Machine-learning estimates, not calculations

[ML-estimated r2SCAN+rVV10] film of hexagonal Tc(0001) on orthorhombic Nb₃B₄(001): work of separation = 4.91 J/m²
[ML-estimated r2SCAN+rVV10] film of tetragonal Ta₂B(101) on rhombohedral LaCuO₃(011̄2): work of separation = 6.76 J/m²
[ML-estimated r2SCAN+rVV10] film of rhombohedral KLaO₂(101̄4) on rhombohedral KBrO₃(112̄0): work of separation = 0.58 J/m²
[ML-estimated r2SCAN+rVV10] Pnma Ni2Si(101) on Im-3m W(110): work of separation = 5.02 J/m²